Machine-learning estimates, not calculations

Calculations on interstitial barium (Ba_i) diffusion in zinc-blende ZnS (charge state +2) with estimated DFT-r2SCAN yield a migration barrier of 1.06 eV. Calculations on the vacancy–cobalt complex (Vac_Mo–Co_i) in 2H-moly disulfide in P63/mmc, no. 194 with estimated DFT-HSE06 yield a binding energy (positive if bound) for n-type limit, E_F = E_c of 2 eV. Calculations on the phosphorus–chromium complex (P_Ge–Cr_i) in zinc-blende Si0.5Ge0.5 (compositionally ordered alloy) with ML-predicted DFT-HSE06 (remark: shallow levels aren't counted) yield an E(+2/+1) - E_VBM of 0.33 eV. With ML-estimated DFT-HSE06, we obtain for the aluminum–chlorine complex (Al_Hf–Cl_O) in hafnon (hafnium(IV) silicate) a binding energy (positive if bound) for Al_Hf⁺¹ + Cl_O⁺¹ → (Al_Hf–Cl_O)⁺² of 1.13 eV. Calculations on interstitial tantalum (Ta_i) diffusion in rhombohedral lanthanum aluminium oxide (charge state +3) with ML-predicted DFT-HSE06 yield a migration barrier of 2.06 eV. Calculations on B on Al's site next to a vacancy of Al in α-Al2O3 in R-3c with ML-DFT-HSE06 (remark: shallow levels aren't counted) yield an E(+1/0) - E_VBM of 1.09 eV. With surrogate DFT-HSE06, we obtain for the antimony–nitrogen complex (Sb_C–N_i) in 4H-carborundum a binding energy (positive if bound) for Sb_C⁺¹ + N_i⁺¹ → (Sb_C–N_i)⁺² of -0.4 eV. Calculations on Hf on Si's site next to interstitial Cl in diamond cubic Si in Fd-3m with ML-estimated DFT-HSE06 (remark: shallow levels aren't counted) yield an E(+1/0) - E_VBM of 1.14 eV. Calculations on the boron–barium complex (B_Si–Ba_Zr) in zircon (ZrSiO4) with surrogate DFT-HSE06 (remark: shallow levels aren't counted) yield an E(0/-1) - E_VBM of 1.2 eV. With surrogate DFT-HSE06, we obtain for a vacancy of Ce next to a vacancy of Ce in ceria (CeO2) in Fm-3m a binding energy (positive if bound) for Vac_Ce⁻² + Vac_Ce⁻² → (Vac_Ce–Vac_Ce)⁻⁴ of 0.88 eV. With estimated DFT-HSE06, we obtain for the sulfur–vacancy complex (S_O–Vac_Ge) in α-quartz germanium(IV) oxide (remark: shallow levels aren't counted) an E(+2/+1) - E_VBM of 2.68 eV. Calculations on the vacancy–lithium complex (Vac_O–Li_i) in polar orthorhombic hafnium(IV) oxide in Pca21, no. 29 with ML-DFT-HSE06 (remark: shallow levels aren't counted) yield an E(+3/+1) - E_VBM of 3.46 eV. Calculations on the scandium–zinc complex (Sc_Zr–Zn_Zr) in baddeleyite (zirconium(IV) oxide) with estimated DFT-HSE06 (remark: shallow levels aren't counted) yield an E(-1/-3) - E_VBM of 1.59 eV. Calculations on vacancy-mediated manganese diffusion on the indium sublattice in bixbyite diindium trioxide (charge state -3) with ML-predicted DFT-HSE06 yield a migration barrier of 2.04 eV. With surrogate DFT-HSE06, we obtain for Si on Ga's site next to interstitial Be in InGaZnO4 in P2/m (an ordered alloy) a binding energy (positive if bound) for Si_Ga⁺¹ + Be_i⁺² → (Si_Ga–Be_i)⁺³ of -0.57 eV. Calculations on the silicon–sodium complex (Si_O–Na_i) in α-quartz silicon(IV) oxide with ML-DFT-HSE06 yield a binding energy (positive if bound) for Si_O⁻² + Na_i⁺¹ → (Si_O–Na_i)⁻¹ of 3.07 eV.